Estimates for ideal, clean interfaces

* rhombohedral Pd20Te7 (01-12) grown on cubic Nb (110): ML-estimated r2SCAN+rVV10 interfacial work of separation 3.71 J m⁻²
* Pmmn CuTe(001) on Pmn21 TaIrTe4(001): ML-estimated r2SCAN+rVV10 interfacial work of separation 0.3 J m⁻²